Estimates, from a fitted model

Columns: ML-estimated volume per atom [Å³ per atom]; ML-estimated thermal conductivity [W/mK]
ScCo2Al2 14.55, 31.6
TiNdS₃Cl 22.4, 0.90
LiSrBrO 19.16, 2.13
Rb3CoI5 43.4, 0.68
SBe₂B₂O₆ 10.37, 10.0
K3SbCl3O9F3 17.11, 0.92
SbZn2 (space group I4/mmm) 21.6, 24.6
Ni₂CaP₂O₈ 11.05, 3.62
Fe₂Y₄O₉ 13.40, 5.8
CeInAsO (space group P4/nmm) 21.3, 2.40
Ti₃.₉Zr₀.₁Tl₂O₉ 13.81, 1.85
RbC4O2I2H3S 18.34, 1.07
H₄C₆S₄F₃ 13.50, 2.55
RbYb3Cr2O8(OH)6 (space group R-3m) 11.79, 2.20
RhNdSr₃O₆ 14.57, 1.55
Na₂.₇₆Li₀.₂₄NiPCO₇ (space group P2₁/m, monoclinic) 11.30, 1.79
Na₃PH₁₄SeO₁₀ (space group P2₁, monoclinic) 10.13, 1.10
Na4O16S4Sn 12.90, 1.65
LiH9C5SN2O4 (space group P21/c) 9.65, 1.74
Ga10Pb6S21 23.4, 1.10
SrSi₇N₁₀ 11.55, 10.0
Ta3Br2C12O12 18.60, 3.87
RbIn9Cu2 25.2, 30.7
Sc₂ZnTe₄ 29.0, 1.52
Au₂AlY 19.18, 20.1
NbPrSb₂ 25.1, 6.9
NbNaRbOF₅ 16.49, 0.97
Na₅B₁₉O₃₁ 10.61, 3.51
Cd₀.₂₅Hg₀.₇₅Se 28.4, 0.98
TaCNCl₄O 23.7, 1.58
Na₃Dy₀.₉Sc₀.₁Br₆ 30.4, 0.67
YGeH₃SO₇ 10.53, 2.01